Machine-learned estimates follow: all values approximate what the named method would give, and none is a calculation or measurement. Some random noise has been added.

Evaluating the bulk-to-interface segregation energy for Re (hcp) on Si (110) with a single Se atom replacing Si at the interface (remark: an idealized interface) with ML-predicted r2SCAN gives about -2.1 eV.
The table lists the ML-predicted HSE06 trapping energy (energy released when the neutral cluster binds one more neutral interstitial) for elemental silicon (Si) containing interstitial vanadium attached to a vacancy decorated with one N on adjacent substitutional sites as 3.4 eV.
The bulk-to-interface segregation energy for substitutional B at an interface site in the CaSi (CrB type)/Ge (001) stack (remark: an idealized interface), according to ML-predicted r2SCAN, is -0.5 eV.
For the complex binding energy (neutral pair from neutral constituents, positive = bound) for H on Ge's site next to vanadium on Ge's site in zinc-blende SiGe (F-43m, an ordered alloy), the ML-predicted HSE06 value is 1.93 eV.
The ML-predicted HSE06 functional places the E_b (neutral defects, positive = bound) for Te on O's site next to interstitial Fe in monoclinic ZrO2 (P21/c) at -0.2 eV.
With exchange and correlation described by ML-predicted HSE06, the E_b for neutral defects (> 0 is attractive) for the H-Mo pair (HO–MoY) in cubic O3Y2 is 0.2 eV.
For a defect pair of a Zr-on-Ge substitution and a vanadium-on-Si substitution in zinc-blende Si₀.₅Ge₀.₅ (F4̄3m, No. 216, chemically ordered alloy), the pairing energy for neutral defects (positive if bound) expected from ML-predicted HSE06 is 1.7 eV.
This section concerns a pair made of the Fe interstitial and the vanadium interstitial in rhombohedral perovskite AlLaO₃, whose pair binding energy (neutral pair from neutral constituents, > 0 is attractive) in ML-predicted HSE06 is about 1.6 eV.
The best-site segregation energy obtained with ML-predicted r2SCAN for a single Cu interstitial sitting between the Pd5B2 film and the Si (111) surface (remark: an idealized interface) is -1.27 eV.
If ML-predicted HSE06 is used for substitutional La next to interstitial C (La_Ge–C_i) in diamond-cubic germanium, the resulting binding energy (positive if they attract) (between neutral defects) is 1.92 eV.
Applied to the Cr (110)/Pd2Si (10-11) boundary decorated with Cl at 7.0 atoms per nm² (remark: not checked against measurements), ML-predicted r2SCAN gives the separation energy per unit area (after relaxation, impurity kept on the side that minimizes the energy) as 0.12 J m⁻².
For a system consisting of C substituting for Si at the interface of SiGe (110) with an overlayer of RuO2 (rutile type) (remark: an idealized interface), the ML-predicted r2SCAN interface segregation energy is -1.24 eV.
The table lists the ML-predicted HSE06 attachment energy (one extra neutral interstitial joining a neutral cluster, positive if bound) for a vacancy whose nearest neighbours include four Sb in germanium with B at an interstitial site attached as 2.8 eV.
ML-predicted HSE06 predicts the binding energy (positive if they attract) (between neutral defects) for a substitutional Mg impurity at the Ge site neighboring a substitutional W impurity at the Si site in zinc-blende SiGe (F-43m, cubic, alloy in an ordered configuration) to be about 2.0 eV.
With ML-predicted HSE06, the Eb for neutral defects (energy cost of separating the pair) for the hafnium-chlorine pair (Hf_i–Cl_i) in fluorite CaF2 is 8.10 eV.
